Estimated by a model fitted to DFT

With ML-estimated r²SCAN+rVV10, we obtain for Pnma Ir2Si(010)/I4/m Ti5Te4(100) a work of separation of 1.36 J/m².
With ML-estimated r²SCAN+rVV10, we obtain for I4/mmm WSi2(101)/R-3m LiCoO2(0001) (remark: this method failed a lab check: work of separation) a work of separation of 0.82 J/m².
With ML-estimated r²SCAN+rVV10, we obtain for R-3m Ti8C5(0001)/Pm-3m TiRu(100) a work of separation of 5.21 J/m².
Calculations on B-terminated MoB2(0001) covered by Pt(111) with ML-estimated r²SCAN+rVV10 (remark: this method has passed no lab check, and failed one on pairs that react) yield a work of separation of 3.52 J/m².